None of the values below was calculated or measured; each is a machine-learned estimate of what the named method would yield. Some random noise has been added.

[surrogate HSE06] The E$_{bind}$ (isolated defects minus complex) for neutral pair from neutral constituents for the Mo interstitial adjacent to the Ti interstitial in Ge is 1.8 eV.
The interface segregation energy (referenced to the dopant inside the semiconductor, negative if the best interface site attracts it) for interstitial Pt located at the Si(001)/Os boundary (remark: an idealized interface), according to surrogate r2SCAN, is -2.5 eV.
With the surrogate r2SCAN functional, the best-site segregation energy (interface minus semiconductor interior) for the Zr2Cu (relaxed from COD 1524981)/Si(111) heterointerface hosting the Ag interstitial (remark: an idealized interface) works out to -1.74 eV.
Note on substitutional Bi on the Si site at the Si(110) face beneath a layer of IrO2 (rutile type) (remark: an idealized interface): dopant segregation energy (positive if the dopant prefers the semiconductor interior to every interface site) with surrogate r2SCAN is about -1.1 eV.
Result for an interface between Hf and Ge(110) containing one Sn atom in place of a host Ge atom (remark: an idealized interface), surrogate r2SCAN level, minimum segregation energy (interface minus semiconductor interior, at the most favourable site): -0.50 eV.
For a vacancy of O next to P on Si's site in HfSiO4 (I41/amd), the pairing energy for neutral pair from neutral constituents (isolated defects minus complex) expected from surrogate HSE06 is 1.22 eV.
Entry for the Rh2Sn/Si(111) interface with substitutional Sn (remark: an idealized interface): surrogate r2SCAN energy of segregation (dopant at the optimal interface site minus dopant in the semiconductor) = -0.60 eV.
Here the relaxed interfacial work of separation for the Ag(111)/C49-type TiSi2(001) interface after the addition of a sheet density of 9.1e14 P atoms per cm² (remark: not checked against measurements) is given by surrogate r2SCAN as 1.0 J/m2.
When Ag(001) on WO2(111) with 1.8 atoms of O per square nanometre trapped beneath the film (remark: this method has passed no lab check, and failed one on pairs that react) is treated with surrogate r2SCAN+rVV10, the interfacial work of separation is 0.98 J/m2.
The full dissociation energy (cost of separating the cluster into a vacancy and individual dopants, all neutral) for a vacant site bordered by two Al and two Bi in substitutional positions in Ge, according to surrogate HSE06, is 4.1 eV.
For one Bi atom in place of a host Si atom at the plane of contact between amorphous SixGe1−xO2 (x = 0.7) and Si(001) (remark: an idealized interface; a learned potential made the glass), the interfacial segregation energy expected from surrogate r2SCAN is about -0.8 eV.
The value we adopt for the surrogate HSE06 complex binding energy (positive if bound) for neutral pair from neutral constituents of the (Zrᵢ–Tiᵢ) defect complex in diamond cubic silicon (Fd3̄m) is 0.92 eV.
For a single F interstitial placed at the Ca (fcc)-on-Si(110) interface (remark: an idealized interface), surrogate r2SCAN gives the segregation energy (dopant energy at the best interface site minus that inside the semiconductor) as -4.0 eV.
Here the dopant segregation energy for the C_Si substitutional defect sitting between the amorphous Ba0.8La0.2O1.1 film and the Si(001) surface (remark: an idealized interface; a learned potential made the glass) is given by surrogate r2SCAN as -1.7 eV.
Surrogate HSE06 binding energy of the complex for neutral defects (energy cost of separating the pair) for interstitial F next to interstitial Sc in diamond cubic Si (Fd-3m): 1.17 eV.
For the binding energy Eb (neutral pair from neutral constituents, positive if bound) for a substitutional vanadium impurity next to a substitutional Al impurity in silicon, the surrogate HSE06 value is 0.5 eV.
Applied to one Cu atom in an interstitial position at the interface of Ta2Co on Si(001) (remark: an idealized interface), surrogate r2SCAN gives the segregation energy (energy change on moving the dopant from inside the semiconductor to its most stable interface site) as -1.4 eV.
Density functional theory with surrogate HSE06 puts the binding energy (positive if they attract) (between neutral defects) for Li on Si's site next to interstitial Cu in diamond cubic Si (Fd-3m) at 3.45 eV.
